Surrogate-model predictions

At the ML-estimated r2SCAN+rVV10 level, fcc Au(100) covered by cubic LaPd3(111) shows a work of separation of 2.68 J/m².